Estimates, from a fitted model

Table. ML-estimated enthalpy of formation [eV/atom].
Rb$_3$PrBr$_6$: -2.12
BaTl$_2$O$_4$: -1.50
Nd3Bi2P5O20: -2.79
Sc$_2$TiN$_2$O$_2$: -2.72
OsBi$_2$: 0.20
AlLiH$_2$CO$_5$: -2.07
Y(Si$_2$Ru)$_4$: -0.60
AgAlH$_2$CO$_5$: -1.67
In$_3$Ta: 0.03
HfSiNi$_2$: -0.75
CdBr: -0.80
Al$_2$Sn$_3$S$_3$: -0.73
Sr$_3$N$_{0.8648}$B$_{0.0552}$O$_{0.06}$Sb: -1.13
scandium bromide (ScBr$_3$): -1.99
CuAs3: -0.03
Ce$_2$(IrS$_4$)$_3$: -0.97
In$_3$N$_5$: 0.23
NiMo: -0.06
TbHSeO$_5$: -1.97
GdCoO$_3$: -2.59
Ge3Ni: -0.15
GaH$_2$: 0.05
TiNi2Ge: -0.57
PbWS$_4$: -0.50
CsPb3Br7: -1.18
GdF$_2$: -3.83
cesium trivanadate (CsV$_3$O$_8$): -2.41
Nb0.47Ti0.53Se2: -1.08
K$_4$MnSb$_2$Cl$_{12}$: -1.60
Ba$_4$Ag$_2$Mo$_3$O$_{12}$: -2.36
Y$_4$SnTe$_4$: -1.45
Nd4Ga2O9: -3.27